Estimates, from a fitted model

# ML-estimated lattice constant a [angstroms]
As2 Fe1 Ho6 (P$\bar{6}$2m) = 8.08
TeFeIO3 (P4/nmm) = 6.39
In1 P2 Sm1 (Fm$\bar{3}$m) = 5.887
Hf5B2P (I4/mcm) = 6.83
Mg1 S4 Sb2 (Fd$\bar{3}$m) = 9.82
As1 F1 Se2 Sr1 (P4/nmm) = 4.497
Ca$_{0.9}$Cu$_{0.1}$O (Fm$\bar{3}$m) = 6.64
Ba$_3$Ho$_{1.98}$Fe$_{0.02}$TeO$_9$ (P6$_3$/mmc) = 7.23
Ga1 Hf8 Ta4 (F$\bar{4}$3m) = 8.63
Co1 Ga1 Ni1 O4 (Fd$\bar{3}$m) = 8.33
Cd1 Cs2 H6 (Fm$\bar{3}$m) = 9.06
Mn3Ga0.95As0.05C (Pm-3m) = 3.984
Al1 Na1 S2 (I$\bar{4}$2d) = 6.60
Eu1 Ge3 Pt2 (P6/mmm) = 6.79
B3 H12 Na1 Zn1 (R3) = 8.62
Pr$_2$H$_2$C (P$\bar{3}$m1) = 4.238
Al4 Er1 Ge2 Rh1 (R$\bar{3}$m) = 4.090
EuInBi5 (I4/mmm) = 5.938
Y8ZnCd3 (P63mc) = 8.16
B1 Ho3 Mo1 O9 (P6$_3$) = 8.51
Li18 Na2 Si17 (P31m) = 11.37
Lu1 Pd5 Se2 (I4/mmm) = 4.835
ZnCr (P4/mmm) = 2.991
Ag$_{2.1}$K$_{0.9}$YBr$_6$ (R$\bar{3}$) = 10.27
Ca1 O5 Rh1 (P4/mmm) = 6.111
Al1 Cd2 Mg3 (P6$_3$/mmc) = 6.32
Ag1 Nd1 Sb2 Zn1 (P$\bar{3}$m1) = 4.534
K0.95Cs0.05LaS2 (R-3m) = 4.288
Na$_{0.045}$K$_{0.005}$Y$_{0.02}$Ni$_{0.93}$O (Fm$\bar{3}$m) = 5.047
YReSr2Cl6 (Fm-3m) = 10.89
Cs1 Cu2 Mn3 O8 (Fd$\bar{3}$m) = 9.58
EuH$_3$(CO$_2$)$_3$ (R3m) = 10.03